Machine-learning estimates for known or invented materials (not calculations).

Calculations on a RhF3(10-14)/AgGaSe2(101) junction with ML-r²SCAN+rVV10 with HSE06 band edges yield a valence band offset (RhF3 relative to AgGaSe2) of -1.12 eV.
Calculations on a tetragonal HfO2(101)/SrCuAs(0001) junction, lattice match 2 with ML-r²SCAN+rVV10 with HSE06 band edges yield a valence band offset (HfO2 relative to SrCuAs) of -5.81 eV.
Calculations on a CaCd2Sb2(01-11)/cubic ZrO2(111) junction with ML-r²SCAN+rVV10 with HSE06 band edges yield a valence band offset (CaCd2Sb2 relative to ZrO2) of 4.32 eV.
With ML-r²SCAN+rVV10 with HSE06 band edges, we obtain for a BaMg2Bi2(0001)/LiH(100) junction a valence band offset (BaMg2Bi2 relative to LiH) of 2.40 eV.